Surrogate-model predictions

Q: What does ML-r2SCAN+rVV10 give for a film of ThN(100) on Ca2Nb2O7(110) (remark: this method failed a lab check: work of separation)?
A: The work of separation is 1.8 J/m².

Task: estimate the ML-r2SCAN+rVV10 result for a film of BaPd(010) on ErMg(111).
Answer: work of separation 1.3 J/m²

Task: estimate the ML-r2SCAN+rVV10 result for Pna21 ZnCl2(010) on P-4m2 CdZnTe2(001) [zincblende (100)].
Answer: work of separation 0.7 J/m²

Q: What does ML-r2SCAN+rVV10 give for a film of LaZn5(11-21) on CaO(100) (remark: this method failed a lab check: work of separation)?
A: The work of separation is 1 J/m².

Task: estimate the ML-r2SCAN+rVV10 result for a film of Os(10-11) on GdScO3(110) (remark: this method failed a lab check: work of separation).
Answer: work of separation 1.9 J/m²

Task: estimate the ML-r2SCAN+rVV10 result for Fm-3m Co2MnSn(100) on R32 Ni3S2(10-11).
Answer: work of separation 3.1 J/m²

Task: estimate the ML-r2SCAN+rVV10 result for a film of Nb2GaC(0001) on Nd2O3(0001) (remark: this method failed a lab check: work of separation).
Answer: work of separation 1.8 J/m²

Task: estimate the ML-r2SCAN+rVV10 result for P-3m1 Ti2O(10-10) on Pmn21 AgCd2GaS4(010) (remark: this method failed a lab check: work of separation).
Answer: work of separation 2.7 J/m²

Q: What does ML-r2SCAN+rVV10 give for a film of Fe(110) on TaGe2(10-11)?
A: The work of separation is 3.5 J/m².

Q: What does ML-r2SCAN+rVV10 give for a film of HfS2(0001) on BaHBr(001)?
A: The work of separation is 0.3 J/m².

Q: What does ML-r2SCAN+rVV10 give for Pd(111) deposited on fluorite-type CoSi2(111) (remark: this method has passed no lab check, and failed one on pairs that react)?
A: The work of separation is 4.3 J/m².

Task: estimate the ML-r2SCAN+rVV10 result for a film of Hf5Te4(110) on tetragonal MoO2(101).
Answer: work of separation 1.8 J/m²

Q: What does ML-r2SCAN+rVV10 give for Fm-3m PbS(100) on Cmce Ba2PdF6(100)?
A: The work of separation is 0.7 J/m².

Q: What does ML-r2SCAN+rVV10 give for P-6m2 NbN(10-10) on Immm V3B4(112)?
A: The work of separation is 3 J/m².

Q: What does ML-r2SCAN+rVV10 give for a film of ZrSi2(010) on Zr5Te4(100)?
A: The work of separation is 1.2 J/m².

Task: estimate the ML-r2SCAN+rVV10 result for Fm-3m Co(111) on Fm-3m DyH2(111).
Answer: work of separation 2.4 J/m²

Q: What does ML-r2SCAN+rVV10 give for Zn(0001) deposited on wurtzite-type GaN(11−20) (remark: this method failed its lab check)?
A: The work of separation is 1.3 J/m².

Q: What does ML-r2SCAN+rVV10 give for a film of SrPd5(0001) on Ir(100)?
A: The work of separation is 4.7 J/m².

Task: estimate the ML-r2SCAN+rVV10 result for Fm-3m Co2MnSn(100) on P4/mmm TiAl(001).
Answer: work of separation 5.5 J/m²

Task: estimate the ML-r2SCAN+rVV10 result for a film of RhF3(0001) on PtF4(100).
Answer: work of separation 0.8 J/m²

Task: estimate the ML-r2SCAN+rVV10 result for a film of Hf(0001) on LaOS(110) (remark: this method failed a lab check: work of separation).
Answer: work of separation 2.5 J/m²

Task: estimate the ML-r2SCAN+rVV10 result for a film of Mg(10-10) on Hf2Si(101).
Answer: work of separation 2.1 J/m²

Q: What does ML-r2SCAN+rVV10 give for a film of Ta2Se(001) on Cu2ZnSnS4(001) (remark: this method failed a lab check: work of separation)?
A: The work of separation is 0.5 J/m².

Q: What does ML-r2SCAN+rVV10 give for a film of ScAl3(100) on TiAl(110)?
A: The work of separation is 3.9 J/m².